Compound & Space group & Functional & Remark & Result \\
\hline
amorphous silicon aluminum oxynitride (Si0.51Al0.49O1.504N0.167) & - & ML-r2SCAN meta-GGA & a learned potential made the glass & formation energy -2.78 eV per atom \\
(100) Mg3Sc3BePd surface & #229 & ML-r2SCAN meta-GGA & - & surface energy per unit area 1.11 J/m^2 \\